Within ML-r²SCAN, As6Cu2Lu2Sb7Y9 in No. 164 is found to have a hyperbolic spectral bandwidth Δ(ħω) of 0.00 eV.
Within ML-r²SCAN, Al6Ca5Ga2La15Sb4 in No. 107 is found to have an A_U of 0.23.
MnMo2PSn in No. 69 was studied in ML-r²SCAN, where its ε_2 at 1 eV excluding the intraband (Drude) term equals 38.
SrV2O6 (strontium metavanadate) in No. 21 was studied in ML-r²SCAN, where its valence-band density-of-states effective mass equals 6 m0.
Within ML-r²SCAN, I3O10Pr5Te2 in No. 12 (remark: 4f levels left out) is found to have a predicted band gap with SOC of 3.1 eV.
Au5Fe8Si2Y2 in No. 65 was studied in ML-r²SCAN, where its DOS at E_F equals 0.51 per eV per atom.
Within ML-HSE06, an As-on-Zn antisite in As2Rb4Zn in No. 166 (remark: further charges may be stable) is found to have a transition level ε(1+/0) measured down from the CBM of 0.9 eV.
Within ML-r2SCAN+rVV10 shifted to the HSE06 gap, C11H14N2O2 in No. 15 is found to have a direct absorption onset at α = 1 μm⁻¹ of 4.9 eV.